According to ML-r²SCAN, ordered Mg0.5Zn0.5BeO2 in Pc has a high-frequency dielectric constant ε_∞ (r2SCAN) of 3.18.